Estimates from a network trained on simulations for known or invented materials

- SrGaS3 (Cmmm), Bi_S, in the growth that favours it most: ML-r2SCAN with HSE06 band edges (remark: further charges may be stable) formation energy with Fermi level in mid gap 1.89 eV
- LaCd3As3 (P63/m): ML-r2SCAN+rVV10 hole mass 0.36 m_e
- La3ScO6 (10-14) surface (R-3), from the bulk band edges: ML-HSE06 ionization potential 5.32 eV
- Ba solute in hcp Co at 550 K: ML-r²SCAN free energy of segregation to grain boundaries -2.07 eV
- TcCo2Pt (Cmcm): ML-r²SCAN shear modulus 106 GPa
- amorphous SiO2/HfO2 gate stack with 75% V–25% Li oxide dipole layer: ML-r²SCAN (remark: a learned potential made the glass; this method failed a lab check; the HfO2 is largely crystalline) threshold shift -0.522 V
- PdTiS3 (C2/m), As_S: an ML model of the study of a defect (r2SCAN+rVV10, against HSE06's band edges) (remark: further charges may be stable) defect's formation energy in mid-gap, under the growth that favours it 1.53 eV
- SrCaBiTaO6 (P21), at 300 K: ML-r²SCAN isotopically pure lattice thermal conductivity 1.75 W/(m K)
- Tb2Ir2Be (C2/c), Ir and Be on each other's sites, charge: 0: ML-r²SCAN energy to exchange two nearby atoms 1.75 eV
- ordered WGe0.5Si1.5 (P4mm): ML-r²SCAN plasma frequency 2.78 eV
- Al2GeSb2 (P21): ML-r²SCAN predicted band gap 0.90 eV
- ordered In0.2Al0.8Sb (Imm2), Mg_In, in the growth that favours it most: ML-r2SCAN+rVV10 with HSE06 band edges (remark: further charges may be stable) formation energy with Fermi level in mid gap 0.00 eV
- Si channel with an Y0.6Al0.4O1.5 dielectric: ML-r2SCAN with hybrid band edges (remark: a learned potential made the glass; this method failed a lab check) electron barrier 1.78 eV
- amorphous ScYO3 on Ge7Sn: ML-r2SCAN with hybrid band edges (remark: a learned potential made the glass; this method failed a lab check) electron barrier 3.10 eV
- BL NbOF3: ML-r2SCAN+rVV10 (remark: this method failed a lab check) work of separation 0.341 J/m²
- SrZnF4 (I41/a), Ho_Sr: ML-r2SCAN with HSE06 band edges (remark: further charges may be stable; 4f levels left out) transition level above valence band (+1/0) 6.62 eV
- YZn/CdSe(0001) contact: ML-r²SCAN interface energy -1.75 J/m²
- amorphous Sb51La49 oxynitride with 16% N: ML-r²SCAN (remark: a learned potential made the glass) formation energy -2.34 eV/atom
- Mg3Mn2Zn2CuSnO9 (P3m1): ML-r2SCAN+U formation energy -2.09 eV per atom
- GaInN2 (Pmc21), interstitial N: ML-r2SCAN with HSE06 band edges (remark: further charges may be stable) transition level above valence band (0/-1) 1.81 eV
- LiTl(100) on top of HfH2(101): ML-r2SCAN+rVV10 (remark: this method failed a lab check) work of separation 1.40 J/m²
- glassy Al8Ge19Te7Se38S28 (at.%): an ML model of a learned potential density 3.55 g/cm³
- Mg3ZnNi8Sn (P3m1): ML-r²SCAN formation energy -0.15 eV per atom
- SrY2O4(001) on top of Ga2Te5(101): ML-r2SCAN+rVV10 (remark: this method failed a lab check) work of separation 0.81 J/m²